Properties predicted by machine learning (not first-principles results):

We ran ML-r²SCAN+rVV10 with HSE06 band edges on 1L-ZrSe₂ in contact with VSe₂ (remark: this method failed a lab check) and found that its electron barrier is 0.36 eV.

When 1L-GeS in contact with Ag(110) is calculated with ML-r²SCAN+rVV10 with HSE06 band edges (remark: this method failed a lab check), the electron barrier is 0.79 eV.

We ran ML-r²SCAN+rVV10 with HSE06 band edges on 1L-MoSSe (Se side down) in contact with Pb(110) (remark: this method failed a lab check) and found that its electron barrier is 0.55 eV.

We ran ML-r²SCAN+rVV10 with HSE06 band edges on 1L-InSe in contact with Pd(111) (remark: this method failed a lab check) and found that its electron barrier is 0.65 eV.